Machine-learning estimates, not calculations

crystal  theory  remark  work of interfacial separation [J/m^2]
Im-3m W(110) on Fm-3m SnTe(100)  estimated r2SCAN+rVV10  this method failed a lab check: work of separation  2.4
Ia-3 Tm2O3(110) on Pnma GdAlO3(001)  estimated r2SCAN+rVV10  -  2.37